Machine-learning estimates, not calculations

{"formula": "rhombohedral CuRhO2(01-12) covered by hexagonal PtSn(10-10)", "xc": "estimated r²SCAN+rVV10", "remark": "this method failed a lab check: work of separation", "ideal work of separation (W_sep) [J/m^2]": 1.47}
{"formula": "cubic SrMg(100) covered by hexagonal Ti5Si3(10-10)", "xc": "estimated r²SCAN+rVV10", "ideal work of separation (W_sep) [J/m^2]": 2.21}